Machine-learning estimates, not calculations

According to ML-predicted r2SCAN+rVV10, C15 YNi₂(110) on a cubic NdSe(100) substrate has a work of separation per unit area of 2 J/m².
At the ML-predicted r2SCAN+rVV10 level, rock-salt NdS(100) on a cubic TiC(100) substrate shows a work of separation per unit area of 1.3 J/m².
According to ML-predicted r2SCAN+rVV10, cubic Fe(110) on a B2 HoMg(100) substrate has a work of separation per unit area of 2.9 J/m².
At the ML-predicted r2SCAN+rVV10 level, Hf(0001) on RuO2(101) (rutile structure) (remark: this method has passed no lab check, and failed one on pairs that react) shows an interface separation energy of 5.9 J/m².
At the ML-predicted r2SCAN+rVV10 level, TaN(101̄0) [P6̄m2] on a cubic CoAl(110) substrate shows a work of separation per unit area of 2.5 J/m².
According to ML-predicted r2SCAN+rVV10, orthorhombic Bi₂GeO₅(100) on a cubic SrTiO₃(100) substrate has a work of separation per unit area of 1.8 J/m².
According to ML-predicted r2SCAN+rVV10, c-BN(111)A on a monoclinic TiS₃(001) substrate has a work of separation per unit area of 0.4 J/m².
According to ML-predicted r2SCAN+rVV10, trigonal SnSe₂(0001) on a monoclinic PbTi₃O₇(001) substrate has a work of separation per unit area of 0.4 J/m².